* cubic Na2Se(111)/orthorhombic TiP2S6(110) heterojunction: ML-r2SCAN+rVV10 with HSE06 band edges hole barrier from Na2Se into TiP2S6 1.57 eV
* interface of NaSbO3 with SrGeO3 grown on LSAT(001): an ML model of a dielectric-dependent hybrid + SOC (remark: this method failed a lab check) hole barrier from NaSbO3 into SrGeO3 -0.96 eV
* Mo3P4 (P63/mmc), (0001) surface: ML-r²SCAN work function 5.53 eV
* Ga2Si (P-3m1): ML-r²SCAN estimated E_gap 0.00 eV
* Al0.6Ga0.4O1.5 deposited on GaAs: ML-r2SCAN with hybrid band edges (remark: a learned potential made the glass; this method failed a lab check) conduction-band offset ΔEc (barrier for electrons) 1.00 eV
* AgPt2Er(100) surface (Pnma): ML-r²SCAN work function 3.86 eV
* TaNa6KO6 (R-3m): ML-r²SCAN (remark: without LO-TO splitting) highest-frequency Γ mode without LO–TO splitting 673 cm-1
* Mg2La on AlN(0001): ML-r2SCAN with HSE06 band edges (remark: this method failed a lab check) barrier height ΦBn 2.56 eV
* Mg2Al31P15As16 (C2): ML-HSEsol estimated E_gap 1.58 eV
* Ti5ZnCa3O14 (P321): ML-r²SCAN (remark: without LO-TO splitting) highest-frequency Γ mode without LO–TO splitting 779 cm-1
* Mg2Nb2C (P-3m1), (0001) surface: ML-r²SCAN work function 4.02 eV
* tellurium (Te) (P3_121), Te diffusion via vacancies, path: the easiest: ML-HSE06 on a learned potential's paths E_mig 0.30 eV
* SnSrLi2Cl8 (P-1): ML-r2SCAN+rVV10 conduction-band effective mass 1.52 m0
* Sc4CSe3 (I4/mmm), (001) surface: ML-r²SCAN work function 3.07 eV
* orthorhombic Ag3PS4(110) contacted by fcc Rh(111): ML-r2SCAN+rVV10 with HSE06 band edges (remark: this method failed a lab check) barrier height ΦBn 1.21 eV
* CaBi2O7B2 (Pnma): ML-r²SCAN conduction-band effective mass 0.86 m0